compound & symmetry & system & theory & result \\
\hline
Ga-1212 (Sr2YCu2GaO7) & - & at T = 300 K & ML-r²SCAN & isotopically pure lattice thermal conductivity 3.0 W/(m K) \\
Ag2ZnHfTe4 & I-4, #82 & - & ML-r2SCAN+rVV10 & mean lattice thermal conductivity with one isotope of each element at 300 K by the Boltzmann equation in r2SCAN 0.8 W/(m K) \\
Ag4ClF3 & Pmmn, #59 & at T = 300 K & ML-r²SCAN & isotopically pure lattice thermal conductivity 0.7 W/(m K) \\
FeHfTaO6 & P42nm, #102 & at T = 300 K & ML-r2SCAN+U & isotopically pure lattice thermal conductivity 7 W/(m K) \\
KDyMo2O8 & Pbcn & at 300 K & ML-r²SCAN & isotopically pure lattice thermal conductivity 1.2 W/(m K) \\
CdF2 & R-3m & at 300 K & ML-r2SCAN+rVV10 & isotopically pure lattice thermal conductivity 4 W/(m K) \\
CsAuPo & Pmma & at 300 K & ML-r2SCAN+rVV10 & isotopically pure lattice thermal conductivity 0.4 W/(m K) \\
AgCd2InS4 & I-42m, #121 & - & ML-r2SCAN+rVV10 & mean lattice thermal conductivity with one isotope of each element at 300 K by the Boltzmann equation in r2SCAN 1.9 W/(m K) \\
Mg2Al3GaGe2P8 & P21/c & temperature: 300 & ML-r²SCAN & mean lattice thermal conductivity with one isotope of each element at 300 K by the Boltzmann equation in r2SCAN 23 W/(m K) \\
LiWSbO6 & Pna21 & at 300 K & ML-r²SCAN & isotopically pure lattice thermal conductivity 5 W/(m K) \\
Ca2CuF8 & C2/m, #12 & at T = 300 K & ML-r2SCAN+U & isotopically pure lattice thermal conductivity 2.6 W/(m K) \\
ZnGa4P4S & R3m, #160 & - & ML-r2SCAN+rVV10 & mean lattice thermal conductivity with one isotope of each element at 300 K by the Boltzmann equation in r2SCAN 35 W/(m K) \\
FeAu2CrO4 & C2, #5 & at T = 300 K & ML-r2SCAN+U & isotopically pure lattice thermal conductivity 18 W/(m K) \\
ordered TiCoSb0.5P0.5 & F-43m, #216 & at T = 300 K & ML-r2SCAN+rVV10 & isotopically pure lattice thermal conductivity 25 W/(m K) \\
Li3NdP2 & P-3m1, #164 & - & ML-r²SCAN & mean lattice thermal conductivity with one isotope of each element at 300 K by the Boltzmann equation in r2SCAN 4 W/(m K) \\
Tl2Ni3PtS6 & P-3m1, #164 & at T = 300 K & ML-r2SCAN+rVV10 & isotopically pure lattice thermal conductivity 2.7 W/(m K) \\